Q: What does ML-r2SCAN+U give for PaGa2B2O8 (C2/c) (at 300 K)?
A: The lattice thermal conductivity without isotope scattering is 4.8 W/(m K).

Task: estimate the ML-r²SCAN result for NdAl3(BO3)4 (R32).
Answer: Tr(κL)/3 of the isotopically pure material at room temperature (BTE, r2SCAN functional) 9.7 W/(m K)

Task: estimate the ML-r²SCAN result for Au16 Ba1 Se32 Si8 Zn7 (Pmmm) (at 300 kelvin).
Answer: lattice thermal conductivity without isotope scattering 0.53 W/(m K)

Q: What does ML-r2SCAN+rVV10 give for Cu2CdGeS4 (Pmn21) (temperature: 300)?
A: The Tr(κL)/3 of the isotopically pure material at room temperature (BTE, r2SCAN functional) is 4.6 W/(m K).